crystal  symmetry  case  functional  result
Ni15CuAl4  P4/mmm, no. 123  -  ML-r2SCAN  least unscreened plasma energy over polarisations 3.37 eV
Ba4AsBr5  Immm, no. 71  -  ML-DD-r2SCANH with spin-orbit coupling  excess of the least direct gap over the band gap by DD-r2SCANH 0.014 eV
Ra3TiTe5  I4/mcm, no. 140  (100) surface  ML-r2SCAN+rVV10  filled surface states above valence top 0.123 eV
Ba2PdPt3Cd4  P-4m2, no. 115  -  ML-r2SCAN  Young's modulus 52 GPa